Machine-learning estimates for possibly hypothetical materials

We ran ML-r2SCAN on the (Ni_Zn + Zn_Ni) defect complex in Ni₃ZnPtO₆ (#167) (charge: 0) and found that its defect formation energy E_form of a closely spaced antisite pair is 0.52 eV.
When the (Ag_Sc + Sc_Ag) defect complex in EuAgSc (#186) (charge: 0) is calculated with ML-r2SCAN, the defect formation energy E_form of a closely spaced antisite pair is 1.04 eV.
We ran ML-r2SCAN on the (Mo_Zn + Zn_Mo) defect complex in Mn₄MoZnC₂ (#12) (charge: 0) and found that its defect formation energy E_form of a closely spaced antisite pair is 1.74 eV.
When Ca and Cd on each other's sites in CaCdP2O7 (P21/c) (charge: 0) is calculated with ML-r2SCAN, the defect formation energy E_form of a closely spaced antisite pair is 0.47 eV.
We ran ML-r2SCAN on C and Rh on each other's sites in SrRhC4 (Pbam) (charge: 0) and found that its defect formation energy E_form of a closely spaced antisite pair is 3.38 eV.
We ran ML-r2SCAN on Fe and N on each other's sites in FeN3 (Pm-3m) (charge: 0) and found that its defect formation energy E_form of a closely spaced antisite pair is 3.95 eV.
We ran ML-r2SCAN+U on the (Fe_Sr + Sr_Fe) defect complex in SrBe₃Fe₈O₁₆ (#1) (charge: 0) and found that its defect formation energy E_form of a closely spaced antisite pair is 3.47 eV.
When the (Bi_Te + Te_Bi) defect complex in BiTe₂ (#4) (charge: 0) is calculated with ML-r2SCAN+rVV10, the defect formation energy E_form of a closely spaced antisite pair is 0.43 eV.
When the (P_Ti + Ti_P) defect complex in Ac₂TiP₂N₆ (#166) (charge: 0) is calculated with ML-r2SCAN, the defect formation energy E_form of a closely spaced antisite pair is 2.51 eV.
When the (S_Ra + Ra_S) defect complex in BaRaS₂O₈ (#7) (charge: 0) is calculated with ML-r2SCAN+U, the defect formation energy E_form of a closely spaced antisite pair is 6.45 eV.
We ran ML-r2SCAN on the (Sr_Lu + Lu_Sr) defect complex in SrLu₂O₄ (#62) (charge: 0) and found that its defect formation energy E_form of a closely spaced antisite pair is 1.61 eV.
We ran ML-r2SCAN+rVV10 on the (In_Te + Te_In) defect complex in In₂Te (#157) (charge: 0) and found that its defect formation energy E_form of a closely spaced antisite pair is 0.62 eV.
We ran ML-r2SCAN+rVV10 on the (S_Mn + Mn_S) defect complex in MnS (#24) (charge: 0) and found that its defect formation energy E_form of a closely spaced antisite pair is 6.12 eV.
We ran ML-r2SCAN on one rhodium and one vanadium atom with their lattice sites swapped in V₁₂Rh₃Si (#47) (charge: 0) and found that its defect formation energy E_form of a closely spaced antisite pair is 0.37 eV.
We ran ML-r2SCAN on the (In_N + N_In) defect complex in ZnInHfN₃ (#36) (charge: 0) and found that its defect formation energy E_form of a closely spaced antisite pair is 8.23 eV.
We ran ML-r2SCAN on the (Si_Hf + Hf_Si) defect complex in HfSiO₄ (#14) (charge: 0) and found that its defect formation energy E_form of a closely spaced antisite pair is 4.84 eV.